Rough figures, taken from calculations and perturbed at random

Task: estimate the approximate HSE06 result for La on the Zr site in monoclinic ZrO2 (remark: the host may rearrange around La_Zr(+1); the host may rearrange around La_Zr(+2)).
Answer: transition level above valence band (+2/+1) 0.63 eV

Q: What does approximate HSE06 give for the Ti_Hf substitutional defect and a vacancy left by a missing Hf atom on neighbouring sites in polar orthorhombic HfO2 (remark: Ti_Hf–v_Hf(-4) may not be converged; Ti_Hf–v_Hf can rearrange into a lower defect)?
A: The transition level above valence band (-2/-4) is 2.18 eV.

Task: estimate the approximate HSE06 result for the 1NN complex of a single Ca atom replacing Al with C occupying one Al site in α-Al2O3.
Answer: binding energy with pair and constituents neutral 5.16 eV

Q: What does approximate HSE06 give for N substituting for O next to a Li_i interstitial in α-quartz SiO2 (remark: the host may rearrange around N_O–Li_i(-2); some electrons of N_O–Li_i(-2) may be the host's own)?
A: The location of ε(0/-2) above the valence band edge is 8.11 eV.

Q: What does approximate HSE06 give for Te on Sb's site next to a vacancy of Sb in zinc-blende GaSb (remark: Te_Sb–v_Sb(0) can rearrange into a lower defect; the host may rearrange around Te_Sb–v_Sb(0); Te_Sb–v_Sb can rearrange into a lower defect)?
A: The transition level above valence band (0/-2) is 0.55 eV.

Q: What does approximate HSE06 give for Si on Al's site next to a vacancy of Al in wurtzite AlN (remark: v_Al can rearrange into a lower defect)?
A: The pair binding energy at total charge 0 is 0.97 eV.

Task: estimate the approximate HSE06 result for a complex of substitutional Se on the Si sublattice and an extra, interstitial N atom in silicon.
Answer: neutral-state association energy 1.49 eV

Task: estimate the approximate HSE06 result for a single O atom replacing N immediately neighbouring an extra H atom between lattice sites in β-Si3N4 [P63/m].
Answer: binding energy associated with O_N(+1) + H_i(+1) → O_N–H_i(+2) -0.72 eV